Surrogate-model predictions

| Crystal | Functional | W_sep [J m-2] |
|---|---|---|
| Pm-3m HoMg(110)/I-4 Ni3P(100) stack | estimated r²SCAN+rVV10 | 3.37 |